Approximate values from a learned model for possibly hypothetical materials (not simulated directly)

ML-r²SCAN+rVV10 run on CaO-GeO2-La2O3 glass (molar ratio 53.7:41.1:5.3) (remark: a learned potential made the glass) finished: Young's modulus = 72 GPa